Compound	Space group	Case	Method	Result
Al2ZnTe6Se4S2	C2/c	temperature: 300 K	ML-r2SCAN+rVV10	percent of heat-carrying phonon scattering due to four-phonon processes 13
Sn4Mn3O7(BO3)	Amm2	-	ML-r2SCAN+U	E(next same-spin CB) − E(lowest CB) 0.3 eV
Ba3Pt4Si2	C2/m	-	ML-r²SCAN	stiffness matrix element C12 56 GPa
CaNb2Sn6	Cm	-	ML-r2SCAN+rVV10	formation energy per atom including spin-orbit coupling -0.2 eV/atom